Machine-learning estimates, not calculations

According to surrogate HSE06 hybrid DFT, the aluminum-oxygen pair (Al(Hf)–Oᵢ) in orthorhombic HfO₂ (space group No. 29) (remark: shallow levels aren't counted) has an acceptor ionization energy (0/-1) of 1.43 eV. At the ML-HSE06 hybrid DFT level, the aluminum-ruthenium pair (Al(Si)–Ru(C)) in 4H-SiC (space group No. 186) (remark: shallow levels aren't counted) shows a trap level Et − Ev (+2/+1) of 1.29 eV.